These calculated values have been blurred a little, so none is exact

According to approximate hybrid DFT (HSE06), the In-S pair (In_Hf–S_O) in monoclinic hafnium(IV) oxide (remark: In_Hf–S_O(+5) can rearrange into a lower defect; In_Hf–S_O(+5) may not be converged; the host may rearrange around S_O(+6); S_O(+6) may not be converged; a level of In_Hf–S_O may be missing) has a pairing energy (In_Hf⁻ + S_O⁶⁺ -> (In_Hf-S_O)⁵⁺, energy cost of separating the pair) of 1.71 eV.